Machine-learning estimates, not calculations

cubic HfN (100) on cubic Mo3Ge (100)
functional: estimated r2SCAN+rVV10
work of separation: 3 J/m²

palmierite-type Sr3V2O8 (0001) on tetragonal Sr3Ti2O7 (001)
functional: estimated r2SCAN+rVV10
work of separation: 0.8 J/m²

tetragonal CuInS2 (101) on orthorhombic RbO (001)
functional: estimated r2SCAN+rVV10
work of separation: 0.4 J/m²

α-Pa (110) on cubic ZnSe (110)
functional: estimated r2SCAN+rVV10
remark: this method failed a lab check: work of separation
work of separation: 2 J/m²

orthorhombic LaRh (010) on pyrite-type CuS2 (110)
functional: estimated r2SCAN+rVV10
work of separation: 3.5 J/m²

cubic ThN (100) on orthorhombic PtGeSe (010)
functional: estimated r2SCAN+rVV10
remark: this method failed a lab check: work of separation
work of separation: 2.1 J/m²

hexagonal ScB2 (0001) on hexagonal Ti2GaC (0001)
functional: estimated r2SCAN+rVV10
work of separation: 9 J/m²

Pm-3m LuMg(110) on Pm-3n W(110)
functional: estimated r2SCAN+rVV10
work of separation: 3.8 J/m²

NiAl (110) bonded to fluorite-structured PbF2 (110)
functional: estimated r2SCAN+rVV10
remark: this method failed a lab check: a work of adhesion's change between two substrates
work of separation: 0.9 J/m²

P42/nmc HfO2(100) on R-3 MgPdF6(01-12)
functional: estimated r2SCAN+rVV10
work of separation: 0.9 J/m²

rhombohedral HgIn (10-14) on tetragonal NbPd3 (112)
functional: estimated r2SCAN+rVV10
work of separation: 2.4 J/m²

AgMg (110) bonded to N-terminated antiperovskite-structured Ti3AlN (001)
functional: estimated r2SCAN+rVV10
remark: this method has passed no lab check, and failed one on pairs that react
work of separation: 1.9 J/m²